Predictions of a model fitted to DFT for known or invented materials (not first-principles results):

* Co3Mo (R-3m, no. 166): ML-r2SCAN interband ε2 (0.75 eV) 69